Estimates from a network trained on simulations for real and hypothetical materials (not first-principles results):

Within ML-HSE06, Na2PtO2 (Immm) is found to have a predicted energy gap of 3.3 eV.
Within an ML model of an optimally tuned hybrid with spin-orbit coupling, Mn3V2O8 (Cmce) is found to have a predicted energy gap of 3.4 eV.
KSb0.75Ta0.25O3/LaSc0.5Ga0.5O3, coherently strained to (001)-oriented NaNbO3 was studied in an ML model of a dielectric-dependent hybrid + SOC (remark: this method failed a lab check), where its electron barrier from KTa0.25Sb0.75O3 into LaGa0.5Sc0.5O3 equals 3.7 eV.
trigonal CaBe2As2 (No. 164) was studied in ML-r2SCAN, where its optical permittivity ε_opt equals 9.